W3Co deposited on a-ZrO2 / ML-r2SCAN (remark: a learned potential made the glass; this method failed a lab check) / effective work function 4.11 eV